Estimated by a model fitted to DFT

R-3m CuAlO2(11-20) on P-3m1 Nd2O3(0001) by ML-r²SCAN+rVV10 → work of separation 1.49 J/m²
ZrB$_{2}$(0001) [P6/mmm] on CdGeAs$_{2}$(110) [I$\bar{4}$2d] by ML-r²SCAN+rVV10 (remark: this method failed a lab check: work of separation) → work of separation 2.94 J/m²
YH$_{2}$(110) [Fm$\bar{3}$m] on Si$_{2}$N$_{2}$O(110) [Cmc2$_{1}$] by ML-r²SCAN+rVV10 (remark: this method failed a lab check: work of separation) → work of separation 2.24 J/m²
F-43m AlSb(110) on Pmna PdP2O6(010) by ML-r²SCAN+rVV10 → work of separation 0.76 J/m²
CaWO$_{4}$(001) [I4$_{1}$/a] on TcP$_{3}$(100) [Pnma] by ML-r²SCAN+rVV10 → work of separation 0.3 J/m²
Nb$_{4}$O$_{5}$(201) [P4$_{2}$/nmc] on AgScSe$_{2}$(0001) [P$\bar{3}$m1] by ML-r²SCAN+rVV10 (remark: this method failed a lab check: work of separation) → work of separation 1.23 J/m²
Ge(111) [Fd$\bar{3}$m] on InP(111)B [F$\bar{4}$3m] by ML-r²SCAN+rVV10 → work of separation 1.82 J/m²
CdF$_{2}$(111) [Fm$\bar{3}$m] on MoS$_{2}$(0001) [R3m] by ML-r²SCAN+rVV10 → work of separation 0.3 J/m²